Surrogate-model predictions for possibly hypothetical materials.

We ran ML-r2SCAN on Mg₂Os₅GaB₂ in P4/mbm and found that its states at Fermi level with spin-orbit coupling is 0.65 per eV per atom.
When CaSe3Mg4 in Pmmm is calculated with ML-r2SCAN, the plasmonic quality −ε1/ε2 at 633 nm is 0.23.